Surrogate-model predictions

Crystal & Space group & System & Theory & Remark & Result \\
\hline
hexagonal La2O3 & P-3m1 & one Sr atom in place of a host La atom and Se at a site normally held by O on neighbouring sites & surrogate HSE06 & - & charge-conserving binding energy for Se_O(+6) + Sr_La(-1) → Se_O–Sr_La(+5) 1.35 eV \\
rutile GeO2 & - & Be on the Ge sublattice and the Be interstitial side by side & estimated HSE06 & shallow levels aren't counted & depth of the +1/0 level below the CBM 3.36 eV \\
bixbyite In2O3 & - & substitutional Re on the In sublattice next to W at an In site & ML-estimated HSE06 & - & binding energy with the Fermi level at mid-gap -2.5 eV \\
monoclinic ZrO2 & P21/c & complex of a W atom occupying a Zr site and a H_i interstitial & surrogate HSE06 & - & pair binding energy for a Fermi level at mid-gap -0.12 eV \\
alpha-quartz SiO2 & P3221 & one O atom in an interstitial position and one K atom in an interstitial position side by side & surrogate HSE06 & shallow levels aren't counted & thermodynamic +1/0 level above the valence band 2.78 eV \\
wurtzite AlN & P63mc & vacancy of Al next to interstitial C & estimated HSE06 & - & charge-conserving binding energy for v_Al(-1) + C_i(+1) → v_Al–C_i(0) 5.65 eV \\
β-Si3N4 & - & lithium interstitial beside aluminum substituting for silicon & estimated HSE06 & - & binding energy (positive if they attract) (Al_Si(-1) + Li_i(+1) → Al_Si–Li_i(0)) 0.77 eV \\
hexagonal GaN & - & La on Ga's site next to Te on N's site & estimated HSE06 & shallow levels aren't counted & +3/+2 transition level relative to the CBM (downward) 2.94 eV \\
hafnon, HfSiO4 & - & single Si atom replacing Hf and In occupying one Hf site side by side & ML-predicted HSE06 & - & binding energy (positive if they attract) (In_Hf(-1) + Si_Hf(0) → In_Hf–Si_Hf(-1)) 0.19 eV \\
diamond (C) & - & Ag_C-N_i complex & ML-HSE06 & - & pair binding energy at total charge +1 3.47 eV \\
wurtzite ZnO & P63mc & Ca-on-Zn substitution adjacent to a single S atom replacing O & ML-estimated HSE06 & shallow levels aren't counted & location of ε(+3/+2) above the valence band edge 0.06 eV \\
beta-Ga2O3 & - & complex of a rhenium atom occupying a gallium site and a missing gallium atom & estimated HSE06 & shallow levels aren't counted & transition level above valence band (0/-1) 2.43 eV \\
InGaZnO4 & P2/m & complex of Re replacing a Zn atom and a missing O atom, an ordered alloy & estimated HSE06 & - & energy gain upon Re_Zn(+2) + v_O(+2) → Re_Zn–v_O(+4) -1.11 eV \\
alpha-Al2O3 & R-3c & Cu_Al substitutional defect immediately neighbouring N substituting for O & ML-predicted HSE06 & shallow levels aren't counted & E(+4/+3) − E_VBM 0.18 eV \\
CaF2 & Fm-3m & Be_Ca-Ge_Ca pair & estimated HSE06 & - & stabilization energy of the pair in Be_Ca(+1) + Ge_Ca(+2) → Be_Ca–Ge_Ca(+3) 0.13 eV \\
rutile SnO2 & - & nearest-neighbor pair of interstitial Fe and Al substituting for Sn & ML-predicted HSE06 & shallow levels aren't counted & position of the +1/0 level above the VBM 2.49 eV \\
rock-salt MgO & - & one Nb atom in place of a host Mg atom immediately neighbouring a single In atom replacing Mg & ML-estimated HSE06 & shallow levels aren't counted & distance of the +1/0 level below the conduction band 0.81 eV \\
polar orthorhombic HfO2 & - & K_i-Ni_i pair & ML-predicted HSE06 & - & neutral-state association energy 0.84 eV \\
zinc-blende SiGe & - & Ga on the Ge site paired with an extra, interstitial Cr atom, an ordered alloy & ML-predicted HSE06 & - & binding energy in the neutral charge state 1.38 eV \\
zinc-blende GaAs & - & Be on Ga's site next to Cl on As's site & ML-HSE06 & - & binding energy (positive if they attract) (between neutral defects) 1.67 eV \\
bixbyite Sc2O3 & - & interstitial Br carrying total charge -1 & estimated HSE06 & - & migration energy 1.69 eV \\
cubic Y2O3 & Ia-3 & Be on Y's site next to Ge on Y's site & ML-predicted HSE06 & shallow levels aren't counted & -2/-3 level, VBM-referenced 5.37 eV \\
diamond cubic Si & Fd-3m & interstitial Co next to interstitial Co & estimated HSE06 & - & binding energy (positive if they attract) (between neutral defects) 0.52 eV \\
2H-MoS2 & P63/mmc & one Na atom in an interstitial position adjacent to C on the Mo sublattice & ML-HSE06 & shallow levels aren't counted & 0/-1 level, VBM-referenced 0.5 eV \\
germanium & - & complex of a copper atom at an interstitial site and a Cu_i interstitial & ML-estimated HSE06 & - & energy gain upon Cu_i(+1) + Cu_i(+1) + 2 e⁻ → Cu_i–Cu_i(0) 0.05 eV \\
zinc-blende InP & - & +3 state of the W interstitial & surrogate HSE06 & - & diffusion barrier 1.78 eV \\
SiC & F-43m & interstitial manganese diffusion, 3C, charge 0 & ML-HSE06 & - & migration barrier 2.35 eV \\
YF3 & - & Ga_F with a neighbouring V_F carrying total charge +5, orthorhombic & surrogate HSE06 & - & migration energy 2.04 eV \\
fcc Ni & - & La_Ni with a neighbouring V_Ni & ML-estimated r2SCAN & - & diffusion barrier 1.66 eV \\
ZnS & F-43m & vacancy-mediated Hf diffusion, zinc-blende, on Zn's site, paired with a vacancy of Zn, charge -1 & estimated HSE06 & - & migration enthalpy 1.63 eV \\